Learned estimates of DFT results for materials that may not exist (not first-principles results)

With ML-r2SCAN+rVV10, we obtain for amorphous zirconium barium silicon oxide (Zr₀.₃₇Ba₀.₃₃Si₀.₃O₁.₆₇) (remark: a learned potential made the glass) a density of 4.58 g/cm³.
Calculations on amorphous Te-Ge-Sb (19 at.% Ge and 14 at.% Sb, balance Te) with ML-r2SCAN+rVV10 (remark: a learned potential made the glass) yield a density of 5.61 g/cm³.
With ML-r2SCAN+rVV10, we obtain for amorphous barium magnesium silicon phosphorus oxide (Ba₀.₄₅Mg₀.₂₆Si₀.₂₃P₀.₀₆O₁.₃₂) (remark: a learned potential made the glass) a density of 4.36 g/cm³.
With ML-r2SCAN+rVV10, we obtain for SiO₂-Al₂O₃-BaO glass (molar ratio 42.2:20.5:37.3) (remark: a learned potential made the glass) a density of 3.68 g/cm³.
With ML-r2SCAN+rVV10, we obtain for amorphous Sn-Te-Ge (30 at.% Te and 23 at.% Ge, balance Sn) (remark: a learned potential made the glass) a density of 5.82 g/cm³.
With ML-r2SCAN, we obtain for amorphous Ta-B-W (18 at.% B and 16 at.% W, balance Ta) (remark: a learned potential made the glass) a density of 15.77 g/cm³.
Calculations on amorphous Zr-Si (37 at.% Si, balance Zr) with ML-r2SCAN+rVV10 (remark: a learned potential made the glass) yield a density of 5.70 g/cm³.
With ML-r2SCAN+rVV10, we obtain for amorphous (Te₀.₆₆Ti₀.₃₄)O₂ (remark: a learned potential made the glass) a density of 5.05 g/cm³.
Calculations on amorphous Se-Ga-Ge-S (31 at.% Ga, 18 at.% Ge and 12 at.% S, balance Se) with ML-r2SCAN+rVV10 (remark: a learned potential made the glass) yield a density of 4.62 g/cm³.
Calculations on amorphous Sn39In37Zr14Zn10 oxide with ML-r2SCAN+rVV10 (remark: a learned potential made the glass) yield a density of 6.46 g/cm³.
Calculations on amorphous B-Ni-Ta (35 at.% Ni and 18 at.% Ta, balance B) with ML-r2SCAN (remark: a learned potential made the glass) yield a density of 10.01 g/cm³.
With ML-r2SCAN+rVV10, we obtain for amorphous Si₂₉.₂La₆.₉O₅₄.₃N₉.₆ (remark: a learned potential made the glass) a density of 3.33 g/cm³.
With ML-r2SCAN, we obtain for amorphous Fe-Si-B-Ta (26 at.% Si, 16 at.% B and 4 at.% Ta, balance Fe) (remark: a learned potential made the glass) a density of 7.00 g/cm³.
With ML-r2SCAN+rVV10, we obtain for amorphous tin barium indium oxide (Sn₀.₅₂Ba₀.₃₄In₀.₁₄O₁.₅₉) (remark: a learned potential made the glass) a density of 6.02 g/cm³.
Calculations on amorphous lanthanum silicon germanium oxide (La₀.₅Si₀.₄Ge₀.₁O₁.₇₅) with ML-r2SCAN+rVV10 (remark: a learned potential made the glass) yield a density of 4.82 g/cm³.
With ML-r2SCAN+rVV10, we obtain for amorphous Si₂₆.₅Y₁₄.₉O₂₄.₆N₃₃.₉ (remark: a learned potential made the glass) a density of 3.86 g/cm³.
Calculations on amorphous (Nb₀.₈₄Ta₀.₁₆)₂O₅ with ML-r2SCAN+rVV10 (remark: a learned potential made the glass) yield a density of 4.59 g/cm³.
With ML-r2SCAN+rVV10, we obtain for amorphous phosphorus lanthanum yttrium oxide (P₀.₅₉La₀.₂₇Y₀.₁₄O₂.₀₉) (remark: a learned potential made the glass) a density of 4.07 g/cm³.
Calculations on amorphous tin indium germanium aluminum oxide (Sn₀.₃₉In₀.₂₉Ge₀.₂₃Al₀.₀₉O₁.₈₁) with ML-r2SCAN+rVV10 (remark: a learned potential made the glass) yield a density of 5.97 g/cm³.
With ML-r2SCAN+rVV10, we obtain for amorphous Ni90Mg10 oxide (remark: a learned potential made the glass) a density of 5.47 g/cm³.
With ML-r2SCAN+rVV10, we obtain for amorphous Si-Na-O (cation ratio Si:Na = 90:10) (remark: a learned potential made the glass) a density of 2.26 g/cm³.
With ML-r2SCAN+rVV10, we obtain for amorphous As-Te-Ge (36 at.% Te and 26 at.% Ge, balance As) (remark: a learned potential made the glass) a density of 5.18 g/cm³.
With ML-r2SCAN+rVV10, we obtain for amorphous Hf₁₈.₅Zr₁₂.₅Al₄.₂Ba₂.₆O₄₄.₈N₁₇.₄ (remark: a learned potential made the glass) a density of 7.40 g/cm³.
With ML-r2SCAN+rVV10, we obtain for amorphous silicon aluminum gallium oxide (Si₀.₃₆Al₀.₃₆Ga₀.₂₈O₁.₆₈) (remark: a learned potential made the glass) a density of 3.24 g/cm³.